Machine-learning estimates, not calculations

Ge-I, Ga_Ge-Ni_i associate | surrogate HSE | E_bind for Ga_Ge (q = -1) + Ni_i (q = 0) + h⁺ ⇌ (Ga_Ge–Ni_i) (q = 0) (> 0 is attractive) 0.39 eV
zincblende GaAs, Sr_Ga-K_i associate | surrogate HSE | E_bind for neutral pair from neutral constituents (> 0 is attractive) 1.74 eV
diamond cubic Si in Fd-3m, Be on Si's site next to interstitial Cr | ML-estimated HSE (remark: shallow levels aren't counted) | transition level ε(0/−) measured from the VBM 0.46 eV
InP in F-43m, interstitial aluminum (Al_i) diffusion, zinc-blende, q=+1 | ML-estimated HSE | migration barrier 1.13 eV
alpha-quartz SiO2, B_Si-Te_O associate | ML-estimated HSE | E_bind for neutral pair from neutral constituents (> 0 is attractive) 3.08 eV
ZrO2 in P4_2/nmc, migration of the N_O–V_O pair, tetragonal, q=+3 | estimated r²SCAN | migration barrier 0.99 eV
wurtzite AlN in P63mc, Sc on Al's site next to interstitial Co | ML-predicted HSE | E_bind for Sc_Al (q = 0) + Co_i (q = -1) ⇌ (Sc_Al–Co_i) (q = -1) (> 0 is attractive) 0.67 eV
Ga2O3 in C2/m, interstitial tungsten (W_i) diffusion, β-phase, q=+2 | surrogate HSE | migration barrier 1.35 eV
2H-WSe2, Sc_W-H_i associate | surrogate HSE | E_bind for Sc_W (q = -1) + H_i (q = +1) ⇌ (Sc_W–H_i) (q = 0) (> 0 is attractive) 0.83 eV
wurtzite GaN in P63mc, P on Ga's site next to Sb on Ga's site | ML-HSE | E_bind for P_Ga (q = +2) + Sb_Ga (q = +2) ⇌ (P_Ga–Sb_Ga) (q = +4) (> 0 is attractive) -1.68 eV
2H-WS2 in P63/mmc, Ti on W's site next to interstitial Cu | ML-predicted HSE | E_bind for Ti_W (q = -2) + Cu_i (q = +1) ⇌ (Ti_W–Cu_i) (q = -1) (> 0 is attractive) 1.26 eV
tetragonal GeO2, Ga_O-Co_i associate | ML-estimated HSE (remark: shallow levels aren't counted) | transition level ε(2+/+) measured from the VBM 2.06 eV